junction between Al0.1875In0.8125As and Al0.5In0.5As (substrate: GaSb(110)) | ML-HSE06 + spin-orbit coupling (remark: this method failed a lab check) | conduction band offset ΔE_c (positive if lower in In0.8125Al0.1875As): 0.25 eV